Task: estimate the ML-r2SCAN meta-GGA result for the NbTc/a-Al2O3 interface, with 2 interfacial O atoms per nm² (remark: a learned potential made the glass; this method failed a lab check).
Answer: effective metal work function 4.14 eV

Task: estimate the ML-r²SCAN+rVV10 result for a-Al0.57Si0.22Hf0.15La0.06O1.685 (remark: a learned potential made the glass).
Answer: density ρ 4.29 g/cm^3

Task: estimate the ML-HSE06 hybrid DFT result for B19H24N4O2 [P1].
Answer: estimated E_gap 4.90 eV

Q: What does ML-r2SCAN meta-GGA give for the (310) surface plane of SiN2 [I-4m2]?
A: The E_vac − E_VBM is 5.82 eV.

Q: What does ML-r²SCAN+rVV10 give for the GeSe monolayer/HfN(100) interface?
A: The W_ad (unrelaxed) is 1.68 J m-2.

Q: What does ML-r²SCAN+rVV10 give for Tl(0001)/TiAl-terminated Ti3AlN(001) (antiperovskite structure) (remark: this method failed a lab check)?
A: The ideal work of separation is 1.55 J m-2.

Task: estimate the ML-r²SCAN+rVV10 with HSE06 band edges result for P41212 Ti5Si4(100) on Fd-3m Si(111) (remark: this method failed a lab check).
Answer: electron Schottky barrier 0.44 eV

Task: estimate the ML-r2SCAN meta-GGA result for Ca2Ni4Pt3Sn [P-4m2].
Answer: intraband plasma frequency 3.20 eV

Q: What does ML-HSE06 hybrid DFT give for K replacing Ba in barium fluoride [Fm-3m] (remark: further charges may be stable)?
A: The transition level ε(0/-1) measured from the VBM is 1.26 eV.

Task: estimate the ML-HSE06 with spin–orbit coupling result for In0.3125Al0.6875N/In0.0625Al0.875Ga0.0625N on GaN(0001) (remark: this method failed a lab check).
Answer: conduction band offset (second layer relative to the first layer) 1.15 eV

Q: What does ML-HSE06 with spin–orbit coupling give for In0.625Al0.25Ga0.125P/Ga0.9375Al0.0625As, pseudomorphic on In0.25Al0.75P(001) (remark: this method failed a lab check)?
A: The valence band offset (first layer relative to the second layer) is -0.53 eV.

Q: What does ML-r²SCAN+rVV10 give for a-Ge21S25Se54 (remark: a learned potential made the glass)?
A: The density ρ is 3.62 g/cm^3.

Q: What does ML-r²SCAN+rVV10 give for Tl(0001) on CaO(001) (rock salt structure) (remark: this method failed a lab check)?
A: The ideal work of separation is 0.51 J m-2.

Task: estimate the ML-r2SCAN meta-GGA result for Sr3Mn4Cd2Sn3As8 [I4/mmm].
Answer: bulk modulus K 46.6 GPa

Task: estimate the ML-r²SCAN+rVV10 result for the (20-21) surface of RbAuTe [P63/mmc].
Answer: γ_surf 0.39 J m-2

Task: estimate the ML-r²SCAN+rVV10 result for bilayer Ta2NiS6 (remark: this method failed a lab check).
Answer: W_sep 0.328 J m-2

Task: estimate the ML model of a dielectric-dependent hybrid with spin–orbit coupling result for PbTiO3/La0.5Y0.5ScO3 on SrSnO3(001) (remark: this method failed a lab check).
Answer: valence band offset (first layer relative to the second layer) 1.12 eV

Task: estimate the ML-r²SCAN+rVV10 with HSE06 band edges result for HgCdTe2(100) (P-4m2) [zincblende (110)] covered by PbSe(110) (Fm-3m).
Answer: valence band offset (film relative to the substrate) 0.14 eV

Q: What does ML-r2SCAN meta-GGA give for the (31-3) surface plane of Cr3NiMo2O10 [Cm]?
A: The E_vac − E_VBM is 5.03 eV.

Task: estimate the ML-r²SCAN+rVV10 result for amorphous W85Te15 at 2.381 g/cm³ (remark: a learned potential made the glass).
Answer: Young's modulus 176 GPa

Q: What does ML-r2SCAN meta-GGA give for BiGeF7 [P2_1]?
A: The optical permittivity ε_opt is 2.58.

Q: What does ML-r²SCAN with HSE06 band edges give for N replacing O in sodium orthoplumbate [P-1] (remark: further charges may be stable)?
A: The transition level ε(+1/0) measured from the VBM is 1.56 eV.

Q: What does ML-r²SCAN+U and HSE06 give for ZnFeSn2O6 [P1]?
A: The static relative permittivity is 13.1.

Task: estimate the ML-r²SCAN+rVV10 result for a-La0.51Al0.3Zr0.19O1.595 (remark: a learned potential made the glass).
Answer: density ρ 5.37 g/cm^3